Ti3Pt5 in contact with GaSb(110); ML-r²SCAN with HSE06 band edges (remark: this method failed a lab check); electron injection barrier 0.34 eV